CuSn<sub>6</sub>Pd<sub>3</sub>Ru<sub>6</sub>Au<sub>2</sub> (No. 139) by ML-r2SCAN → v<sub>t</sub> 2.31 km s⁻¹
Zr<sub>4</sub>TaMn (No. 12) by ML-r2SCAN → v<sub>t</sub> 2.22 km s⁻¹